# Surrogate-model predictions for possibly hypothetical materials

With ML-r²SCAN, we obtain for Sn2K6O7 in P21/c a hole mass of 16.9 m_e.

Calculations on GaSr3N3 in Pnma with ML-r²SCAN yield a hole mass of 2.39 m_e.

Calculations on VSrLiO4 in I-4 with ML-r²SCAN yield a hole mass of 5.8 m_e.

Calculations on ScY2Gd6I5Br10 in P-1 (carriers: holes) with ML-HSE06 with spin-orbit coupling where it matters, averaged at 300 K yield a mean hole mass in HSE06 of 2.53 mₑ.

With ML-r²SCAN+rVV10, we obtain for CeNaRbCl6 in P-31c a hole mass of 18.3 m_e.

Calculations on SiH4Te in Amm2 with ML-r²SCAN yield a hole mass of 0.96 m_e.

Calculations on Tl2Bi2TeSeS2 in R3m with ML-r²SCAN+rVV10 yield a hole mass of 0.284 m_e.

With ML-r²SCAN, we obtain for Sm2GeAl2O8 in P1 a hole mass of 6.8 m_e.

With ML-r²SCAN, we obtain for Cs2UO2Se2 in C2/m a hole mass of 4.3 m_e.

Calculations on Sc2S2BrCl in Pmm2 with ML-r²SCAN+rVV10 yield a hole mass of 0.68 m_e.

Calculations on Mo3La2Li8F32 in Imm2 with ML-r²SCAN yield a hole mass of 20.7 m_e.

With ML-r²SCAN+rVV10, we obtain for PdRb2TeSe in Imm2 a hole mass of 1.09 m_e.

With ML-r²SCAN+rVV10, we obtain for C14Rb10BrF3O4 in P-1 a hole mass of 13.6 m_e.

Calculations on RhYB2O6 in C2/c with ML-r²SCAN yield a hole mass of 4.2 m_e.

Calculations on BeFe(HSO4)(SO4)·2H2O in P1 with ML-r²SCAN+U yield a hole mass of 8.6 m_e.

Calculations on Na2PdO2 in C2/c with ML-r²SCAN yield a hole mass of 4.1 m_e.

With ML-r²SCAN+rVV10, we obtain for C5H6ZrNO3 in P21 a hole mass of 7.0 m_e.

Calculations on Hf3Ba6Se2S6O4 in F-43m with ML-HSE06 with spin-orbit coupling where it matters, averaged at 300 K, over all directions yield a mean hole mass in HSE06 of 1.19 mₑ.

With ML-r²SCAN, we obtain for SnHfGeN4 in P-3m1 a hole mass of 1.28 m_e.

With ML-r²SCAN+rVV10, we obtain for GdCsSe4 in P4/nbm a hole mass of 0.50 m_e.

Calculations on C15Tl8IFO2 in P-1 with ML-r²SCAN+rVV10 yield a hole mass of 0.78 m_e.

Calculations on SrGaO(BO3) in Pnma with ML-r²SCAN yield a hole mass of 4.4 m_e.

Calculations on C22H28Sb2O4 in P-1 with ML-r²SCAN+rVV10 yield a hole mass of 5.7 m_e.

With ML-r²SCAN, we obtain for LiMgPS4 in I-4 a hole mass of 1.94 m_e.

Calculations on BaSi2S5 in R-3c with ML-r²SCAN+rVV10 yield a hole mass of 1.89 m_e.

With ML-r²SCAN+U+rVV10, we obtain for LiCoBr4 in I-4 a hole mass of 3.2 m_e.

With ML-r²SCAN, we obtain for Y2BaF8 in Cm a hole mass of 9.7 m_e.

With ML-r²SCAN+rVV10, we obtain for K2Hg3Si2S8 in C2 a hole mass of 1.14 m_e.

Calculations on Ba6TaNb3Co2O18 in P-1 with ML-r²SCAN+U yield a hole mass of 6.1 m_e.

With ML-r²SCAN+rVV10, we obtain for C13H20O3 in P-1 a hole mass of 11.6 m_e.

Calculations on PuSc2Cs2S6 in C2/m with ML-r²SCAN+rVV10 yield a hole mass of 1.82 m_e.

Calculations on RhSCl in P-3m1 with ML-HSE06 with spin-orbit coupling where it matters, averaged at 300 K, over all directions yield a mean hole mass in HSE06 of 1.62 mₑ.